Compound, Functional, Energy per unit area to separate the interface into unrelaxed slabs [J/m²]
single-layer InSe in contact with IrTe2, ML-r2SCAN+rVV10, 0.28
single-layer MoSSe (S side down) in contact with Tl(10-10), ML-r2SCAN+rVV10, 0.47
monolayer MoSSe (Se side down) on Cu3Au(111), ML-r2SCAN+rVV10, 0.75
single-layer arsenene in contact with IrO2(110), ML-r2SCAN+rVV10, 2.10
monolayer HfSe2 on Ru(11-20), ML-r2SCAN+rVV10, 2.11
single-layer WSi2N4 in contact with IrO2(110), ML-r2SCAN+rVV10, 0.55
monolayer WSSe (S side down) on Cu(110), ML-r2SCAN+rVV10, 1.00
single-layer BiOCl in contact with Rh(110), ML-r2SCAN+rVV10, 0.87
single-layer ZrNCl in contact with Os(0001), ML-r2SCAN+rVV10, 0.36
single-layer PtS2 in contact with VN(100), ML-r2SCAN+rVV10, 0.95
single-layer BiOCl in contact with NiAl(110), ML-r2SCAN+rVV10, 0.25
single-layer SnS2 in contact with Rh(111), ML-r2SCAN+rVV10, 3.16
single-layer HfSe2 in contact with In(101), ML-r2SCAN+rVV10, 0.48
single-layer SnS2 in contact with Sn(100), ML-r2SCAN+rVV10, 0.45
monolayer PdSe2 on TaC(100), ML-r2SCAN+rVV10, 1.49
single-layer MoS2 in contact with VN(100), ML-r2SCAN+rVV10, 0.68
monolayer phosphorene on P(10-10), ML-r2SCAN+rVV10, 0.43
single-layer SnSe2 in contact with Zn(10-10), ML-r2SCAN+rVV10, 0.64
monolayer ZrSe2 on Sb(0001), ML-r2SCAN+rVV10, 0.27
monolayer HfSe2 on Al(111), ML-r2SCAN+rVV10, 0.49
single-layer BiOBr in contact with CoSi2(111), ML-r2SCAN+rVV10, 0.28
monolayer SnS on RuAl(110), ML-r2SCAN+rVV10, 2.47
single-layer α-In2Se3 (octahedral In down) in contact with Al(100), ML-r2SCAN+rVV10, 4.03
single-layer ZrSe2 in contact with TiC(100), ML-r2SCAN+rVV10, 0.54
single-layer SnSe2 in contact with Al(110), ML-r2SCAN+rVV10, 5.99
single-layer GaS in contact with NiSi2(111), ML-r2SCAN+rVV10, 0.30
single-layer PdSe2 in contact with CoSi2(110), ML-r2SCAN+rVV10, 2.53
single-layer GeS in contact with In(101), ML-r2SCAN+rVV10, 0.49
monolayer GaS on As(0001), ML-r2SCAN+rVV10, 0.22
monolayer phosphorene on TaS2, ML-r2SCAN+rVV10, 0.33
single-layer MoSSe (Se side down) in contact with IrO2(110), ML-r2SCAN+rVV10, 0.49
single-layer ZrS3 in contact with RuAl(110), ML-r2SCAN+rVV10, 3.34